Task: estimate the ML-r2SCAN+rVV10 result for Rb6SrZn2Ge4Se14 in P1.
Answer: predicted band gap E_g 2.14 eV

Q: What does ML-r2SCAN+rVV10 give for KSnCl3 in Pm-3m?
A: The predicted band gap E_g is 0.99 eV.

Task: estimate the ML-r2SCAN+rVV10 result for K₂NaBAs₂ in C2/m, monoclinic (T/K = 300).
Answer: κ_lat without phonon-isotope scattering 0.86 W m-1 K-1

Task: estimate the ML-r2SCAN+rVV10 result for the S–B antisite pair in PbBAsS₄ in P2₁, monoclinic (charge: 0).
Answer: E_f (close antisite pair) 3.23 eV

Q: What does ML-r2SCAN with HSE06 band edges give for C on N's site in InAlN2 in I-42d (remark: further charges may be stable)?
A: The trap level E_t − E_v (0/+) is 0.64 eV.

Q: What does ML-r2SCAN+rVV10 give for HgBSbTe in R3m, rhombohedral (T/K = 300)?
A: The κ_lat without phonon-isotope scattering is 2.45 W m-1 K-1.

Q: What does ML-r2SCAN+rVV10 give for the Al(100)–1L Bi₂Se₃ interface?
A: The W_ad (unrelaxed) is 0.55 J m-2.

Q: What does ML-r2SCAN with HSE06 band edges give for LuSi on ZnO(10-10) (remark: this method failed a lab check)?
A: The electron barrier height is -0.32 eV.